Machine-learning estimates, not calculations

Formula  Theory  Remark  Work per unit area to separate the interface into two free surfaces [J m-2]
Ti5Se4(110)/monoclinic HfO2(10-1)  surrogate r2SCAN+rVV10  this method failed a lab check: work of separation  1.23